Machine-learning estimates, not calculations

According to surrogate HSE06, the (Ag_Al–Mg_Al) defect complex in wurtzite aluminum nitride (space group P63mc) (remark: shallow levels aren't counted) has a (2-/-) CTL above the VBM of 1.67 eV.
According to ML-estimated HSE06, the (Ga_O–Ge_Ti) defect complex in tetragonal strontium titanate (remark: shallow levels aren't counted) has a (3+/5+) CTL above the VBM of 1.74 eV.
According to estimated HSE06, the (As_Si–Hf_Si) defect complex in alpha-quartz silica (space group P3221) (remark: shallow levels aren't counted) has a (-/+) CTL above the VBM of 4.12 eV.
At the surrogate HSE06 level, Ba on Zr's site next to interstitial Cu in monoclinic ZrO2 (space group P21/c) (remark: shallow levels aren't counted) shows a (0/+) CTL above the VBM of 1.16 eV.
At the estimated HSE06 level, the (Cl_N–I_N) defect complex in wurtzite gallium nitride (space group P63mc) (remark: shallow levels aren't counted) shows a (0/2+) CTL above the VBM of 3.01 eV.
At the ML-predicted HSE06 level, Al on Ti's site next to Cu on Ti's site in anatase TiO2 (space group I41/amd) (remark: shallow levels aren't counted) shows a (0/+) CTL above the VBM of 0.63 eV.
According to surrogate HSE06, the (Au_Si–Zn_Si) defect complex in c-silicon (remark: shallow levels aren't counted) has a (-/0) CTL above the VBM of 0.38 eV.
At the ML-predicted HSE06 level, the (N_B–Re_B) defect complex in h-boron nitride (space group P63/mmc) (remark: shallow levels aren't counted) shows a (2-/-) CTL above the VBM of 4.96 eV.
At the ML-predicted HSE06 level, the (Fe_Hf–Sc_Hf) defect complex in monoclinic hafnium oxide (remark: shallow levels aren't counted) shows a (2-/-) CTL above the VBM of 1.41 eV.
According to estimated HSE06, a vacancy of Zn next to interstitial Na in InGaZnO4 (space group P2/m) (an ordered alloy) (remark: shallow levels aren't counted) has a (+/2+) CTL above the VBM of 0.6 eV.
At the ML-HSE06 level, the (As_O–Ba_Zn) defect complex in wurtzite zinc oxide (remark: shallow levels aren't counted) shows a (-/0) CTL above the VBM of 1.78 eV.
At the ML-predicted HSE06 level, the (Al_Ga–Mo_Ga) defect complex in ZB gallium arsenide (remark: shallow levels aren't counted) shows a (-/0) CTL above the VBM of 1.19 eV.
At the ML-estimated HSE06 level, the (Fe_Al–F_i) defect complex in zincblende aluminum arsenide (space group F-43m) (remark: shallow levels aren't counted) shows a (-/0) CTL above the VBM of 0.64 eV.
At the surrogate HSE06 level, the (Ga_Al–Nb_Al) defect complex in rhombohedral perovskite lanthanum aluminate (remark: shallow levels aren't counted) shows a (+/2+) CTL above the VBM of 3.77 eV.
At the estimated HSE06 level, the (Zn_Zr–V_Zr) defect complex in HZO (space group Pc) (ordered arrangement of the alloy atoms) (remark: shallow levels aren't counted) shows a (2-/-) CTL above the VBM of 1.49 eV.
According to ML-HSE06, the (Ni_i–O_i) defect complex in 3C-silicon carbide (space group F-43m) (remark: shallow levels aren't counted) has a (0/+) CTL above the VBM of 1.02 eV.
At the ML-estimated HSE06 level, the (Hf_Ce–N_O) defect complex in fluorite ceria (remark: shallow levels aren't counted) shows a (2+/3+) CTL above the VBM of 1.68 eV.
According to ML-HSE06, the (As_N–H_i) defect complex in β-silicon nitride (remark: shallow levels aren't counted) has a (-/+) CTL above the VBM of 3.27 eV.
At the surrogate HSE06 level, the (Mo_La–Zr_La) defect complex in hexagonal lanthanum oxide (remark: shallow levels aren't counted) shows a (-/0) CTL above the VBM of 4.55 eV.
At the ML-HSE06 level, the (Cr_i–O_i) defect complex in α-alumina (space group R-3c) (remark: shallow levels aren't counted) shows a (+/2+) CTL above the VBM of 2.86 eV.
According to ML-HSE06, the (Cu_W–Nb_W) defect complex in 2H-tungsten diselenide (space group P63/mmc) (remark: shallow levels aren't counted) has a (3-/2-) CTL above the VBM of 1.28 eV.
According to surrogate HSE06, the (K_C–N_C) defect complex in cubic diamond (carbon) (remark: shallow levels aren't counted) has a (+/2+) CTL above the VBM of 0.22 eV.
According to estimated HSE06, the (V_In–Na_i) defect complex in bixbyite indium oxide (space group Ia-3) (remark: shallow levels aren't counted) has a (2-/+) CTL above the VBM of 1.54 eV.
According to ML-HSE06, the (Cl_O–P_Ge) defect complex in α-quartz germanium dioxide (space group P3121) (remark: shallow levels aren't counted) has a (0/+) CTL above the VBM of 3.92 eV.
According to ML-HSE06, the (B_Si–Hf_O) defect complex in zircon-type hafnium silicate (remark: shallow levels aren't counted) has a (3-/2-) CTL above the VBM of 6.61 eV.
At the estimated HSE06 level, a vacancy of Ge next to interstitial Cr in zinc-blende SiGe (space group F-43m) (an ordered alloy) (remark: shallow levels aren't counted) shows a (0/+) CTL above the VBM of 0.01 eV.
At the ML-HSE06 level, the (V_Si–Cu_i) defect complex in disilicon dinitride oxide (space group Cmc21) (remark: shallow levels aren't counted) shows a (3-/2-) CTL above the VBM of 4.17 eV.
At the ML-estimated HSE06 level, the (Y_Ga–Zn_Ga) defect complex in monoclinic gallium oxide (remark: shallow levels aren't counted) shows a (-/0) CTL above the VBM of 1 eV.
At the surrogate HSE06 level, Ag on Mo's site next to Al on Mo's site in 2H-MoS2 (space group P63/mmc) (remark: shallow levels aren't counted) shows a (3-/2-) CTL above the VBM of 0.87 eV.
According to estimated HSE06, Na on Y's site next to interstitial Fe in cubic Y2O3 (space group Ia-3) (remark: shallow levels aren't counted) has a (+/2+) CTL above the VBM of 0.26 eV.
According to ML-HSE06, In on Ca's site next to Se on F's site in CaF2 (space group Fm-3m) (remark: shallow levels aren't counted) has a (0/+) CTL above the VBM of 3.52 eV.